Estimates from a network trained on simulations for known or invented materials

Q: What does ML-HSE06 give for As1 Au1 Pd2 (Amm2, orthorhombic)?
A: The estimated bandgap is 0.00 eV.